Surrogate-model predictions

| formula | method | remark | W$_{sep}$ [J/m2] |
|---|---|---|---|
| P63/mmc Sm(0001) on P-3m1 ZrTe2(0001) | estimated r2SCAN+rVV10 | - | 1.66 |
| P-43m Cu3VS4(110) on Fm-3m BaF2(110) | estimated r2SCAN+rVV10 | - | 0.63 |
| A15 W(110) grown on Co$_{2}$FeAl(110) | estimated r2SCAN+rVV10 | - | 4.65 |
| TaSb$_{2}$(20$\bar{1}$) grown on NiAl(110) | estimated r2SCAN+rVV10 | - | 1.63 |
| Pnma MoO3(100) on Pna21 ZnGeN2(010) | estimated r2SCAN+rVV10 | - | 0.86 |
| Pb(001)/RuB$_{2}$(210) (ruthenium diboride structure) | estimated r2SCAN+rVV10 | this method has passed no lab check, and failed one on pairs that react | 1.51 |
| LiGa(110) grown on Pd$_{3}$B(001) | estimated r2SCAN+rVV10 | - | 2.56 |
| Mo(110)/Ta-ended TaN(0001) (tungsten carbide structure) | estimated r2SCAN+rVV10 | this method has passed no lab check, and failed one on pairs that react | 6.48 |
| P63/mmc TaS2(0001) on P4/nmm BiOBr(001) | estimated r2SCAN+rVV10 | this method failed a lab check: work of separation | 0.24 |
| PtSi(101) grown on HfB$_{2}$(11$\bar{2}$0) | estimated r2SCAN+rVV10 | - | 3.59 |
| TiAl(101) grown on MgGeN$_{2}$(010) | estimated r2SCAN+rVV10 | this method failed a lab check: work of separation | 2.69 |
| HfRu(111) grown on Cu$_{2}$HgGeS$_{4}$(001) | estimated r2SCAN+rVV10 | this method failed a lab check: work of separation | 2.76 |
| Ni$_{3}$B(010) grown on K$_{3}$Sb(0001) | estimated r2SCAN+rVV10 | this method failed a lab check: work of separation | 1.16 |
| Fm-3m LiBr(110) on P31c Si3N4(10-10) | estimated r2SCAN+rVV10 | - | 1.28 |
| Re(0001)/ZrC(110) (rock salt structure) | estimated r2SCAN+rVV10 | this method has passed no lab check, and failed one on pairs that react | 4.92 |
| Cu$_{3}$Sn(100) grown on ZrB$_{2}$(11$\bar{2}$0) | estimated r2SCAN+rVV10 | - | 3.04 |